Estimated by a model fitted to DFT

bcc Mo(110) grown on rhombohedral CuGaO2(11-20)
functional: ML-r²SCAN+rVV10
remark: this method failed a lab check: work of separation
work of separation per unit area: 2.2 J/m2

tetragonal MgSiAs2(001) grown on SiC(100) (F-43m)
functional: ML-r²SCAN+rVV10
work of separation per unit area: 3.4 J/m2